Estimates for ideal, clean interfaces

## CuS2(100)/In(001) junction
estimated r2SCAN+rVV10 results
work of separation per unit area: 0.9 J/m2